Machine-learning estimates, not calculations

formula; symmetry; system; theory; result
4H-SiC; P63mc; S_C-S_Si complex; ML-estimated HSE06; binding energy (positive if they attract) (Fermi level at the valence band's top) -2.18 eV
zinc-blende CdTe; -; Mn on the Cd sublattice and one Cl atom in place of a host Te atom side by side; ML-predicted HSE06; complex binding energy with E_F at the conduction band's bottom 0.7 eV
zinc-blende GaAs; F-43m; As substituting for Ga paired with Sn on the Ga sublattice at nearest-neighbour distance; surrogate HSE06; binding energy (positive if they attract) (between neutral defects) 0.11 eV
HfO2; Pca21; one O atom in an interstitial position and an extra Li atom between lattice sites on neighbouring sites; estimated HSE06; pair binding energy at total charge +2 -0.02 eV
hexagonal La2O3; P-3m1; nearest-neighbour configuration of a single Ti atom replacing La and the In-on-La substitution; ML-predicted HSE06; binding energy of the complex formed via In_La(-2) + Ti_La(-1) → In_La–Ti_La(-3) 0.13 eV
SiGe, ordered as zinc blende (the real alloy is random); -; N_Ge substitution beside gallium at a silicon site; ML-predicted HSE06; fixed-charge binding energy (q = 0) 1.04 eV
silicon; -; complex of interstitial Cu and interstitial Fe; surrogate HSE06; binding energy for Cu_i(+1) + Fe_i(+1) → Cu_i–Fe_i(+2) -0.13 eV
monoclinic ZrO2; -; S_O substitutional defect as a nearest neighbour of substitutional Al on the Zr site; ML-predicted HSE06; charge-neutral pair binding energy 2.12 eV
CuAu-I ordered InGaAs2; -; complex of Re in place of one Ga atom and an Y atom occupying a Ga site, an ordered alloy; estimated HSE06; binding energy (positive if they attract) (between neutral defects) 0.1 eV
α-GaN; -; 1NN complex of interstitial C with N at an interstitial site; surrogate HSE06; binding energy (positive if they attract) (between neutral defects) 2.25 eV
α-Al2O3; -; complex of C substituting for Al and one C atom in an interstitial position at nearest-neighbour separation; ML-estimated HSE06; defect-pair binding energy for C_Al(-1) + C_i(0) → C_Al–C_i(-1) 5.25 eV
sinoite (Si2N2O); -; V_O vacancy beside Se in place of one N atom; ML-HSE06; stabilization energy of the pair in Se_N(0) + v_O(0) → Se_N–v_O(0) 1.27 eV
InGaZnO4; P2/m; Sc_In-V_Ga complex, an ordered alloy; ML-HSE06; E_B (neutral) 0.05 eV
anatase TiO2; -; Al on Ti's site next to Li on Ti's site; surrogate HSE06; binding energy (positive if they attract) (Al_Ti(0) + Li_Ti(+1) → Al_Ti–Li_Ti(+1)) 0.75 eV
rutile SnO2; -; carbon on the oxygen site paired with a Cu_i interstitial; ML-HSE06; binding energy evaluated at the valence band's top -3.76 eV
C; Fd-3m; Sn_C substitutional defect and the F interstitial side by side; ML-HSE06; E_B (neutral) 1.04 eV
alpha-quartz SiO2; P3221; C on O's site next to interstitial vanadium (V, which isn't a vacancy); ML-hybrid DFT (HSE06); binding energy (positive if they attract) (between neutral defects) 4.22 eV
β-Si3N4; -; missing Si atom paired with a Li_i interstitial; estimated HSE06; binding energy when E_F lies at the valence band's top 1.05 eV
HfZrO4; Pc; nearest-neighbor pair of a N atom at an interstitial site and a V_Zr vacancy, an ordered alloy; ML-predicted HSE06; charge-neutral pair binding energy 5.1 eV
zinc-blende GaP; F-43m; nearest-neighbor pair of a K interstitial and O in place of one P atom; surrogate HSE06; binding energy (positive if they attract) (O_P(+1) + K_i(+1) → O_P–K_i(+2)) -0.07 eV
bulk hexagonal BN; -; C at a N site paired with an extra, interstitial Mn atom; estimated HSE06; pair binding energy (C_N(-1) + Mn_i(+1) → C_N–Mn_i(0)) 2.29 eV
hafnon, HfSiO4; -; complex of Ti on the Hf site and a N atom at an interstitial site; surrogate HSE06; stabilization energy of the pair in Ti_Hf(0) + N_i(0) → Ti_Hf–N_i(0) 0.65 eV
wurtzite ZnO; -; P on O's site next to Si on O's site; ML-HSE06; fixed-charge binding energy (q = +4) 2.08 eV
zircon (ZrSiO4); -; complex of substitutional Ga on the Zr site and the Al_Zr substitutional defect at nearest-neighbour separation; ML-estimated HSE06; reaction energy gain for Al_Zr(0) + Ga_Zr(0) → Al_Zr–Ga_Zr(0) 0.9 eV